# A fitted model's guesses for materials that may not exist

## C14H14O2S (Pc), (010) surface, from the bulk band edges
ML-HSE06 hybrid DFT results
ionization potential: 5.70 eV

## monoclinic La1 O6 Sb1 Sr2(001) surface (P21/c), from the bulk band edges
ML-r2SCAN meta-GGA results
ionization potential: 4.74 eV

## orthorhombic Bi2 Rb4 Zn1(010) surface (C2221), from the bulk band edges
ML-r²SCAN+rVV10 results
ionization potential: 2.30 eV

## orthorhombic La5 Nb3 O15(010) surface (Pnc2), from the bulk band edges
ML-r²SCAN+rVV10 results
ionization potential: 6.17 eV

## monoclinic Ga1 I4 Tl1(010) surface (P21/c), from the bulk band edges
ML-HSE06 hybrid DFT results
ionization potential: 6.79 eV

## tetragonal Ca3 Mg1 S4(110) surface (P4/mmm), from the bulk band edges
ML-HSE06 hybrid DFT results
ionization potential: 5.43 eV

## triclinic Ca2 Hf4 O15 Se1 W1(-111) surface (P-1), from the bulk band edges
ML-r2SCAN meta-GGA results
ionization potential: 6.92 eV

## monoclinic CaHPO3·H2O(100) surface (P21/c), from the bulk band edges
ML-r²SCAN+rVV10 results
ionization potential: 7.29 eV

## monoclinic B4 F8 Mg3 O10 Sr5(021) surface (P2), from the bulk band edges
ML-r2SCAN meta-GGA results
ionization potential: 6.10 eV

## monoclinic Cu1 Mg2 Se8 V2(10-1) surface (P21/c), from the bulk band edges
ML-r2SCAN meta-GGA results
ionization potential: 5.82 eV

## orthorhombic Ca3 O7 Sn2(110) surface (Cmc21), from the bulk band edges
ML-HSE06 hybrid DFT results
ionization potential: 7.27 eV

## triclinic copper(II) arsenate (Cu3(AsO4)2) (P-1), (11-1)-oriented surface, from the bulk band edges
ML-HSE06 hybrid DFT results
ionization potential: 8.15 eV

## monoclinic Mo3 O8 Sc1 Zn1(100) surface (Cc), from the bulk band edges
ML-HSE06 hybrid DFT results
ionization potential: 4.85 eV

## BeRuF6 (R-3), (0001) surface, from the bulk band edges
ML-HSE06 hybrid DFT results
ionization potential: 9.86 eV

## orthorhombic Al2 C3 Mg1 Si1(001) surface (Pmmn), from the bulk band edges
ML-HSE06 hybrid DFT results
ionization potential: 3.79 eV

## Ca6Sm3NbRu2O18 (P1), (-311) surface, from the bulk band edges
ML-r2SCAN meta-GGA results
remark: 4f levels left out
ionization potential: 5.45 eV